{"compound": "Cr(110) on NiSi(011) (MnP structure)", "method": "ML-r²SCAN+rVV10", "remark": "this method failed a lab check", "work of interfacial separation per unit area [J m-2]": 3.73}
{"compound": "Pt(001) on ZrC(001) (rock salt structure)", "method": "ML-r²SCAN+rVV10", "remark": "this method failed a lab check", "work of interfacial separation per unit area [J m-2]": 3.69}
{"compound": "Ag(111)/Mo2N(101) interface", "method": "ML-r²SCAN+rVV10", "remark": "this method failed a lab check", "work of interfacial separation per unit area [J m-2]": 2.13}
{"compound": "RuAl(110)/MoSi2(101) interface", "method": "ML-r²SCAN+rVV10", "remark": "this method failed a lab check", "work of interfacial separation per unit area [J m-2]": 4.09}
{"compound": "TiN(001)/TaB(111) interface", "method": "ML-r²SCAN+rVV10", "remark": "this method failed a lab check", "work of interfacial separation per unit area [J m-2]": 2.35}
{"compound": "Cu(111) on Sr-ended SrHfO3(101) (orthorhombic perovskite structure)", "method": "ML-r²SCAN+rVV10", "remark": "this method failed a lab check", "work of interfacial separation per unit area [J m-2]": 1.01}
{"compound": "CuZn(110)/LiF(001) interface", "method": "ML-r²SCAN+rVV10", "remark": "this method failed a lab check", "work of interfacial separation per unit area [J m-2]": 0.31}
{"compound": "Au(001)/YOF(0001) interface", "method": "ML-r²SCAN+rVV10", "remark": "this method failed a lab check", "work of interfacial separation per unit area [J m-2]": 0.46}
{"compound": "NiAl(110)/YF3(111) interface", "method": "ML-r²SCAN+rVV10", "remark": "this method failed a lab check", "work of interfacial separation per unit area [J m-2]": 0.62}
{"compound": "W(110)/Ca-terminated CaSnO3(010) interface", "method": "ML-r²SCAN+rVV10", "remark": "this method failed a lab check", "work of interfacial separation per unit area [J m-2]": 1.44}
{"compound": "CuZn(110)/LiCl(110) interface", "method": "ML-r²SCAN+rVV10", "remark": "this method failed a lab check", "work of interfacial separation per unit area [J m-2]": 0.42}
{"compound": "CoAl(110) on Mo2C(111) (ζ-Fe2N structure)", "method": "ML-r²SCAN+rVV10", "remark": "this method failed a lab check", "work of interfacial separation per unit area [J m-2]": 3.30}
{"compound": "TiN(001) on Y2Si2O7(111) (thortveitite structure)", "method": "ML-r²SCAN+rVV10", "remark": "this method failed a lab check", "work of interfacial separation per unit area [J m-2]": 1.04}
{"compound": "Au(111)/Y2Si2O7(111) interface", "method": "ML-r²SCAN+rVV10", "remark": "this method failed a lab check", "work of interfacial separation per unit area [J m-2]": 0.64}
{"compound": "In(101)/Na2O(110) interface", "method": "ML-r²SCAN+rVV10", "remark": "this method failed a lab check", "work of interfacial separation per unit area [J m-2]": 0.96}
{"compound": "Ag(001)/PtSi(210) interface", "method": "ML-r²SCAN+rVV10", "remark": "this method failed a lab check", "work of interfacial separation per unit area [J m-2]": 2.10}
{"compound": "NiAl(110) on LaPO4(001) (monazite structure)", "method": "ML-r²SCAN+rVV10", "remark": "this method failed a lab check", "work of interfacial separation per unit area [J m-2]": 0.72}
{"compound": "Sn(100) on GaN(10−10) (wurtzite structure)", "method": "ML-r²SCAN+rVV10", "remark": "this method failed a lab check", "work of interfacial separation per unit area [J m-2]": 1.23}
{"compound": "Co(0001)/TaC(110) interface", "method": "ML-r²SCAN+rVV10", "remark": "this method failed a lab check", "work of interfacial separation per unit area [J m-2]": 4.48}
{"compound": "Ni(111) on CaTiO3(100) (orthorhombic perovskite structure)", "method": "ML-r²SCAN+rVV10", "remark": "this method failed a lab check", "work of interfacial separation per unit area [J m-2]": 1.28}
{"compound": "Ag(001)/LiF(001) interface", "method": "ML-r²SCAN+rVV10", "remark": "this method failed a lab check", "work of interfacial separation per unit area [J m-2]": 0.35}
{"compound": "Pb(111)/Mo2N(100) interface", "method": "ML-r²SCAN+rVV10", "remark": "this method failed a lab check", "work of interfacial separation per unit area [J m-2]": 1.75}
{"compound": "Ir(111) on Si3N4(10−10) (β-silicon nitride structure)", "method": "ML-r²SCAN+rVV10", "remark": "this method failed a lab check", "work of interfacial separation per unit area [J m-2]": 2.42}
{"compound": "TiN(001) on NiSi2(111) (fluorite structure)", "method": "ML-r²SCAN+rVV10", "remark": "this method failed a lab check", "work of interfacial separation per unit area [J m-2]": 1.54}